Estimated by a model fitted to DFT

Task: estimate the surrogate HSE06 result for Cr on the C sublattice and Ge substituting for Si on neighbouring sites in 4H-SiC in P63mc (remark: shallow levels aren't counted).
Answer: transition level above valence band (+1/0) 1.58 eV

Q: What does ML-estimated HSE06 give for a single Zr vacancy immediately neighbouring S substituting for O in monoclinic ZrO2?
A: The energy released by the reaction S_O(0) + v_Zr(-4) → S_O–v_Zr(-4) is 1.66 eV.

Task: estimate the estimated HSE06 result for a nickel interstitial beside a hafnium vacancy in monoclinic HfO2.
Answer: association energy for v_Hf(0) + Ni_i(+2) → v_Hf–Ni_i(+2) 2.57 eV

Task: estimate the surrogate r2SCAN result for vacancy-mediated selenium diffusion in Al2O3 in C2/m (θ-phase, on O's site, paired with a vacancy of O, charge 0).
Answer: migration enthalpy 4.21 eV

Task: estimate the estimated HSE06 result for a germanium atom occupying a lanthanum site paired with a Be_i interstitial in hexagonal La2O3 in P-3m1.
Answer: binding energy evaluated at mid-gap 0.54 eV

Q: What does ML-estimated r2SCAN give for interstitially diffusing N, q = -3 in CdTe in F-43m (zinc-blende)?
A: The activation energy for migration is 1.32 eV.

Q: What does surrogate HSE06 give for Te replacing a N atom next to a V_Al vacancy in wurtzite AlN?
A: The charge-conserving binding energy for Te_N(+1) + v_Al(+1) → Te_N–v_Al(+2) is 5.34 eV.

Q: What does estimated HSE06 give for a complex of a F_O substitution and a K_i interstitial in wurtzite ZnO?
A: The binding energy at E_F = the valence band's top is -0.5 eV.